Rough figures, taken from calculations and perturbed at random

Within approximate HSE06, a Zr_Hf substitution beside Al on the Hf site in polar orthorhombic HfO2 is found to have a transition level for 0/-1 relative to the VBM of 0.8 eV.